However they are worded, all statements below give machine-learned estimates of the named method's results, not calculations or measurements. Some random noise has been added.

The energy of segregation (dopant at the optimal interface site minus dopant in the semiconductor) for the Hf_i defect at the interface of SiGe(001) with an overlayer of Tm (remark: an idealized interface), according to ML-estimated r2SCAN, is -1.6 eV.
For interstitial O at the junction of Zr3In and Si(001) (remark: an idealized interface), the interface segregation energy expected from ML-estimated r2SCAN is about -0.8 eV.
Based on ML-estimated r2SCAN, the segregation energy per dopant atom for an interstitial N atom at the interface that Si(001) forms with PdGe (remark: an idealized interface) is estimated at -1.21 eV.
If ML-estimated r2SCAN is used for Cr at an interstitial site at the plane of contact between amorphous Sn0.6Zn0.4O1.6 and Si(001) (remark: an idealized interface; a learned potential made the glass), the resulting dopant segregation energy (best interface site relative to the semiconductor interior, negative if the interface is preferred) is -0.09 eV.
[ML-estimated r2SCAN] The solute segregation energy (energy with the dopant at its preferred interface site less that with it in the semiconductor) for In substituting for Ge where AuCu (relaxed from COD 9004223) meets Ge(110) (remark: an idealized interface) is -0.9 eV.
The ML-estimated r2SCAN result for the interface segregation energy of Zn on the Si sublattice at the Si(001) face beneath a layer of Nb3Pt (remark: an idealized interface) is -2.0 eV.
Question: For B occupying one Si site at the Si(111) face beneath a layer of Ta3Sn (remark: an idealized interface), what is the solute segregation energy (energy with the dopant at its preferred interface site less that with it in the semiconductor) in ML-estimated r2SCAN? Answer: -1.68 eV.
We report the ML-estimated r2SCAN dopant segregation energy (best interface site relative to the semiconductor interior, negative if the interface is preferred) for the Pt3Si/Ge(001) interface with a single vanadium interstitial (remark: an idealized interface) as about -3.2 eV.
If ML-estimated r2SCAN is used for one Co atom in an interstitial position placed at the NbIr-on-Si(110) interface (remark: an idealized interface), the resulting interface segregation energy is -2.3 eV.
ML-estimated r2SCAN | Zn on the Ge sublattice at the interface that Ge(111) forms with TaSi2 (remark: an idealized interface) | segregation energy (negative when the best interface site is more stable than a site inside the semiconductor) | -0.3 eV
In this work, the best-site segregation energy (interface minus semiconductor interior) for NbN on Ge(110) with an extra Fe atom between lattice sites at the interface (remark: an idealized interface) at the ML-estimated r2SCAN level is about -3.18 eV.
In the case of an interface between Y and Ge(111) containing Ti at an interstitial site (remark: an idealized interface), the segregation energy (best interface site versus semiconductor bulk, negative values favour pile-up) from ML-estimated r2SCAN is about -3.4 eV.
The segregation energy per atom (most stable interface position minus a position inside the semiconductor) obtained with ML-estimated r2SCAN for Se on a host lattice site at the interface of EuSi2 on SiGe(001) (remark: an idealized interface) is -1.1 eV.
For one Te atom in place of a host Ge atom at the Ge(001) face beneath a layer of amorphous La0.6Al0.4O1.5 (remark: an idealized interface; a learned potential made the glass), the ML-estimated r2SCAN interface segregation energy (referenced to the dopant inside the semiconductor, negative if the best interface site attracts it) is -1.2 eV.
In the ML-estimated r2SCAN description of Sn on a host lattice site at the boundary between Si(001) and a film of Ni3Sb (remark: an idealized interface), the interface segregation energy is -0.2 eV.
[ML-estimated r2SCAN] The dopant segregation energy (positive if the dopant prefers the semiconductor interior to every interface site) for the Cu_i defect at the amorphous Al0.6Si0.4O1.7/Si(001) interface (remark: an idealized interface; a learned potential made the glass) is about -0.1 eV.
What does ML-estimated r2SCAN give for the dopant segregation energy (positive if the dopant prefers the semiconductor interior to every interface site) of an extra Sc atom between lattice sites placed at the Ni-on-Si(001) interface (remark: an idealized interface)? about -3.35 eV.
